Surrogate-model predictions

| crystal | method | remark | separation work [J/m2] |
|---|---|---|---|
| Pnma IrSi(101) on Fm-3m Pb(111) | ML-estimated r2SCAN+rVV10 | - | 1.75 |
| 4H SiC (0001)B deposited on RbAlF4 (100) | ML-estimated r2SCAN+rVV10 | - | 1 |
| Th (100) deposited on RbBr (100) | ML-estimated r2SCAN+rVV10 | this method failed a lab check: work of separation | 0.41 |
| Bi2Ru2O7 (110) deposited on Cu (100) | ML-estimated r2SCAN+rVV10 | - | 1.89 |
| KMgH3 (110) deposited on Ca2SnO4 (010) | ML-estimated r2SCAN+rVV10 | - | 1.52 |
| NiF2 (101) deposited on CuInSe2 (101) | ML-estimated r2SCAN+rVV10 | - | 0.45 |
| Pm-3m LaZn(100) on P63/mmc Ti2AlC(0001) | ML-estimated r2SCAN+rVV10 | - | 3.35 |
| V3Si (100) deposited on tetragonal BaTiO3 (100) | ML-estimated r2SCAN+rVV10 | this method failed a lab check: work of separation | 2.56 |